Estimates, from a fitted model

Columns: ML-estimated bulk modulus [GPa]; ML-estimated thermal conductivity [W/(m K)]
hexagonal PtRu2 (P63/mmc, no. 194) 298, 72
Ti2.76H0.24N1.29 196, 22.0
tetragonal TaGe (I41md, no. 109) 187, 12.3
TiSiO4 173, 6.1
Eu3SbRuO7 138, 2.56
NaOs2O6 160, 5.9
Sr4Yb2Dy2SO9 103, 2.36
BaCl0.2I0.8F 38.3, 1.22
Li3O 46.0, 53
LiZrGa3Te5Se2 29.3, 0.91
Ge3As2O9 33.7, 3.30
Cu2NiF6 83, 3.59
Sc2Ca3H4O8 64, 6.3
Ta0.7Nb0.3C0.98 332, 48.5
PrPt2O4 192, 7.0
LuNiV 101, 4.60